Surrogate-model predictions

zinc-blende GaAs (F-43m), Sc_Ga substitutional defect and the Ga-on-As substitution side by side by estimated HSE06 -> binding energy (positive if they attract) (Ga_As(+1) + Sc_Ga(0) → Ga_As–Sc_Ga(+1)) 0.32 eV
diamond cubic Si, F_i interstitial next to a nickel interstitial by estimated HSE06 -> charge-neutral pair binding energy 0.21 eV
low quartz (SiO2), Sr occupying one Si site adjacent to an interstitial H atom by ML-HSE06 -> E_B (neutral) 6.11 eV
monoclinic ZrO2, first-neighbour pair formed by a single Li atom replacing Zr and Ge on the Zr sublattice by estimated HSE06 -> binding energy with pair and constituents neutral 0.75 eV
cubic BAs (F-43m), Cl_As-H_i pair by estimated HSE06 (remark: shallow levels aren't counted) -> +1/0 transition level relative to the CBM (downward) 0.59 eV
wurtzite AlN, C on N's site next to Fe on Al's site by estimated HSE06 -> pair binding energy for a Fermi level at the valence band's top 1.23 eV
HfO2 (Pca21), fluorine replacing an oxygen atom next to iodine substituting for oxygen by surrogate HSE06 -> E_B (neutral) 1.32 eV
2H-WSe₂, complex of Cl at an interstitial site and vanadium at an interstitial site by surrogate DFT-HSE06 -> pairing energy for neutral pair from neutral constituents (energy cost of separating the pair) 0.98 eV
C (Fd-3m), Se migration by the vacancy mechanism, diamond-cubic, on C's site, paired with a vacancy of C, charge +2 by ML-predicted r2SCAN -> activation energy for migration 9.77 eV
β-Ga2O3, Re-on-Ga substitution paired with Si at a site normally held by Ga at nearest-neighbour distance by ML-predicted HSE06 (remark: shallow levels aren't counted) -> thermodynamic +2/+1 level above the valence band 3.27 eV
2H-WS2, Re occupying one W site paired with Sn at a site normally held by W at nearest-neighbour distance by ML-HSE06 -> binding energy (positive if they attract) (Re_W(+1) + Sn_W(-2) → Re_W–Sn_W(-1)) 0.96 eV
zinc-blende InP (F-43m), nearest-neighbour pair of a single P vacancy and the N interstitial by ML-HSE06 -> defect-pair binding energy for v_P(+1) + N_i(0) → v_P–N_i(+1) 1.7 eV
3C-SiC (F-43m), cobalt in place of one silicon atom next to an oxygen atom occupying a silicon site by ML-predicted HSE06 -> charge-neutral pair binding energy 0.94 eV
2H-MoS2 (P63/mmc), extra, interstitial Ni atom beside substitutional N on the S sublattice by surrogate HSE06 -> binding energy (positive if they attract) (N_S(0) + Ni_i(+1) → N_S–Ni_i(+1)) 0.7 eV
cubic ZnS, first-neighbour pair formed by substitutional Ge on the Zn site and Si substituting for Zn by surrogate HSE06 -> energy released by the reaction Ge_Zn(+2) + Si_Zn(+2) → Ge_Zn–Si_Zn(+4) -1.66 eV
rutile SnO2, nearest-neighbour configuration of the Y-on-Sn substitution and Re at a site normally held by Sn by ML-estimated HSE06 -> binding energy for Re_Sn(+2) + Y_Sn(-1) → Re_Sn–Y_Sn(+1) 1.2 eV